All values below are estimates from a machine-learned model of what the named method would give, not calculations or measurements. Some random noise has been added.

Based on ML-estimated r²SCAN+rVV10, the separation energy per unit area (after relaxation, impurity kept on the side that minimizes the energy) for the Nb (110)/NbO (110) interface with N at 0.85 monolayer coverage (remark: this method has passed no lab check, and failed one on pairs that react) is estimated at 3.4 J/m2.
For reference, the ML-estimated HSE06 binding energy (positive if they attract) (between neutral defects) for a pair made of Pt in an interstitial position and Co in an interstitial position in cuprite (Cu2O) is about 2.40 eV.
With the ML-estimated HSE06 functional, the binding energy Eb (positive if bound) for neutral defects for an interstitial Cl atom neighboring Si substituting for Ce in ceria (CeO2) (No. 225) works out to 3.84 eV.
Within ML-estimated r2SCAN, the dopant segregation energy for one Cr atom in an interstitial position placed at the Al-on-Si (111) interface (remark: an idealized interface) comes to -1.80 eV.
Turning to a vacant site bordered by three In in substitutional positions in diamond cubic Si (Fd-3m) after capturing interstitial Mo (remark: all defects neutral), the ML-estimated HSE06 binding energy of the added interstitial amounts to about 1.54 eV.
Here the E_bind for neutral pair from neutral constituents (energy cost of separating the pair) for a defect pair of silver in an interstitial position and lithium in an interstitial position in zinc-blende gallium(III) antimonide (F-43m, cubic) is given by ML-estimated HSE06 as 0.3 eV.
The ML-estimated r²SCAN+rVV10 prediction for the interfacial work of separation of a film of CuPd (110) on α-cristobalite-type SiO₂ (111) with 12.4 atoms of F per square nanometre at the interface (remark: this method failed a lab check: a work of adhesion's change between two substrates) is 0.99 J/m2.
For a vanadium atom occupying a silicon lattice site next to zirconium at an interstitial site in 4H-SiC (P6_3mc), ML-estimated HSE06 gives the binding energy (positive if they attract) (between neutral defects) as 3.0 eV.
[ML-estimated HSE06] The incremental binding energy (separate cluster and interstitial minus the combined complex, all neutral) for the complex formed when Zr at an interstitial site joins the AsV complex in diamond cubic Si (Fd-3m) is 3.0 eV.
The relaxed work of adhesion for the Ir (001)/ZrSiO₄ (100) boundary decorated with C at 0.81 monolayer coverage (remark: not checked against measurements), according to ML-estimated r2SCAN, is 0.43 J/m2.
